Estimated by a model fitted to DFT

| Formula | Space group | System | Method | Remark | Result |
|---|---|---|---|---|---|
| ZnSe | F-43m | Fe migration by the interstitial mechanism, zinc-blende, charge +1 | surrogate r2SCAN | - | long-range migration barrier 0.32 eV |
| 4H-SiC | - | Ge on Si's site next to Lu on Si's site | ML-HSE06 | - | binding energy (positive if they attract) (Fermi level at the valence band's top) -0.02 eV |
| zinc-blende AlAs | - | substitutional C on the As sublattice diffusing with a As vacancy in charge state 0 | surrogate HSE06 | - | energy barrier for diffusion (excluding formation) 3.06 eV |
| orthorhombic Si2N2O | - | N on the O sublattice in the first coordination shell of Zn on the Si sublattice | ML-predicted HSE06 | shallow levels aren't counted | -1/-2 charge-state transition energy above the VBM 2.91 eV |
| diamond (C) | - | H_i-Ni_i pair | ML-HSE06 | - | equilibrium binding energy at the valence band's top -0.35 eV |
| ceria (CeO2) | - | nearest-neighbor pair of zinc in place of one cerium atom and rhenium in place of one cerium atom | ML-estimated HSE06 | - | stabilization energy of the pair in Re_Ce(0) + Zn_Ce(-2) → Re_Ce–Zn_Ce(-2) 0.45 eV |
| zinc-blende ZnS | - | +1 state of diffusing As interstitials | surrogate HSE06 | - | hopping barrier for long-range diffusion 0.86 eV |
| monoclinic HfO2 | P21/c | vacancy of Hf next to interstitial vanadium (V, which isn't a vacancy) | ML-estimated HSE06 | - | E_bind ((V_Hf–vanadium_i)′′′′ from V_Hf′′′′ + vanadium_i^{×}, > 0 is attractive) 1.72 eV |
| zinc-blende CdTe | - | diffusing B interstitials carrying total charge 0 | ML-estimated r2SCAN | - | migration enthalpy 0.72 eV |
| hexagonal La2O3 | - | Cu on La's site next to F on O's site | ML-predicted HSE06 | - | energy lowering upon pairing, Cu_La(-2) + F_O(+1) → Cu_La–F_O(-1) 0.7 eV |
| bulk 2H-MoS2 | - | In at a Mo site paired with P substituting for Mo | ML-estimated HSE06 | - | pair binding energy for a Fermi level at the valence band's top 0.34 eV |
| wurtzite AlN | P63mc | Na_Al-Ta_Al complex | surrogate HSE06 | shallow levels aren't counted | (0/-1) level measured from the valence band maximum 4.56 eV |